1. NdHg(100) (Pm$\bar{3}$m)/BaSrTi$_{2}$O$_{6}$(110) (I4mm) [perovskite (100)] stack, coincidence cell 2: ML-r2SCAN+rVV10 (remark: this method failed a lab check) ideal work of separation 3.06 J/m^2
2. amorphous Al89B11 oxide: ML-r2SCAN+rVV10 (remark: a learned potential made the glass) material density 3.07 g/cm^3
3. NpZrS4 (C2/m), (11-3) surface: ML-r²SCAN surface formation energy 0.34 J/m^2
4. cubic Mn$_{6}$Ga$_{3}$Co$_{2}$Pt (F$\bar{4}$3m): ML-r²SCAN shear modulus G 59 GPa
5. monoclinic Na$_{6}$CdBe$_{5}$V$_{5}$SbO$_{24}$ (Pc), neutral point defect Va$_{O}$, in the oxygen-rich limit: ML-PBEsol E$_{f}$ 2.41 eV
6. Zn(0001) on Al-ended Nb2AlC(0001) (211 MAX structure): ML-r2SCAN+rVV10 (remark: this method failed a lab check) ideal work of separation 2.03 J/m^2
7. monoclinic C$_{14}$H$_{11}$Cl$_{2}$NO (Cc): ML-r²SCAN average electron effective mass 6.8 m_e
8. Pm-3m Mg3NF3(100) on Pnma SrGd2O4(001): ML-r2SCAN+rVV10 with HSE06 band edges (remark: 4f levels left out) ΔE$_{v}$ (Mg$_{3}$NF$_{3}$ relative to SrGd$_{2}$O$_{4}$) 0.39 eV
9. R-3c Al2O3(01-12) on P63/mmc Zr2N2S(0001): ML-r2SCAN+rVV10 (remark: this method failed a lab check) ideal work of separation 1.66 J/m^2
10. tetragonal Pb$_{2}$ZnGe$_{2}$O$_{7}$ (P$\bar{4}$2$_{1}$m): ML-r²SCAN shear modulus G 28.8 GPa
11. rhombohedral EuGa$_{2}$As$_{2}$O$_{7}$ (R32), (0001)-oriented surface: ML-r²SCAN surface formation energy 0.50 J/m^2
12. orthorhombic Ti$_{6}$Si$_{15}$Ge$_{2}$P$_{7}$ (Cmmm), (1 3 1)-oriented surface: ML-r²SCAN surface formation energy 1.38 J/m^2